Estimates, from a fitted model

Columns: ML-estimated fundamental gap [eV]; ML-estimated total thermal conductivity [W/(m K)]; ML-estimated modulus of compression [GPa]
Pb₀.₉Sn₀.₁Se₀.₈Te₀.₂: 0.14 1.0 48.7
CaYAgS3: 2.77 1.4 62
BaBeH₄O₄: 5.99 1.8 39.8
Cl₀.₁₆Li₃.₈₄N: 2.47 5.6 40.4
Tl2Ag2SnS4: 1.89 0.39 26.5
AgH (silver hydride): 2.02 3.5 55
CsTa₃(TeO₆)₂: 3.88 1.7 76
MnFSe₀.₀₆S₂.₉₄: 2.08 1.9 29.0
Rb₂Pt(IBr₂)₂: 1.53 0.52 15.1
KVCuO₄: 1.76 2.4 53
Ca₃Er₂(PS₄)₄: 2.97 1.2 40.8
Ga0.85Al0.15Sb (F-43m): 0.88 12 58
BaIn4Te7 (Pc): 1.43 0.43 24.6
Sr₃Ir₁.₂Ru₀.₈O₇ (I4/mmm): 0.28 2.3 159
KB₃P₂Se₁₀: 2.52 1.4 17.9
Sr₀.₇Ba₀.₃CuNiSe₃: 0.61 0.76 51
RbGa₂SnSb₃: 0.48 1.3 27.8
BeMn₂P₂: 0.83 6.7 90
Ba₂Sb₂Se₃O₂: 1.74 0.9 35.5
BrCl10In3Pb: 4.12 0.55 18.7
B₂C₉S₁₂: 3.33 3.7 11.0
LiSGe14 (Imma): 0.66 4.9 62
SrLuNiAgTe₄: 0.54 0.69 42.5
Cd₁.₆Ba₀.₄HgSe₃ (Cc): 1.29 0.47 44.4
GaP₀.₅Sb₀.₅: 1.46 11 73
Ba₀.₇₅Sr₀.₂₅Au₂S₂: 2.38 0.72 38.4
CsB9(Cd2Se9)2: 2.64 1.6 32.3
AlCoSe₃: 1.11 3.1 42.2
CsSeCl0.42F2.58 (Pnma): 3.46 0.56 12.9
LiPH₂₁O₃Si₇: 5.63 2.4 9.6
InP₀.₉Sb₀.₁: 1.12 14 66
Be₂.₈₂Mg₀.₁₈Sb₂: 0.77 7.1 64